Estimates, from a fitted model

Columns: ML-estimated indentation hardness [GPa]; ML-estimated thermal conductivity [W/mK]; ML-estimated temperature of fusion [kelvin]; ML-estimated highest phonon frequency [cm^-1]; ML-estimated bulk modulus B [GPa]
Mg0.35Al0.65B2 | 17.6 120 1849 932 170
ZrTa2Ni2Pt2As4 | 5.8 2.0 1479 282 170
Eu3.04Al0.352Ga0.528Ta0.08 | 0.85 1.0 1007 158 22
Li3Tb5SnGe5 | 4.68 6.7 1688 318 73
Er2Ge2Cd | 4.38 14 1704 227 80
CeScAl | 2.87 5.2 1334 283 56
Nb1.0716Ta0.0564Se2 | 3.51 2.8 1622 313 53
CeB2 | 12.9 32 2476 714 140
Ta0.1V0.9C | 32.1 26 2933 736 290
TlFePd | 2.54 11 1049 187 100
In12Se (space group R-3m) | 0.60 18 449 139 39
NbSi | 13.2 29 2428 459 200
La0.37Ho2.63NbO7 | 8.7 0.9 2311 855 140
Hf1.51Ti0.49O4 | 10.2 3.2 2335 801 180
MnSbS | 2.51 2.7 1155 290 45
CaRu2 | 4.84 18 1740 288 150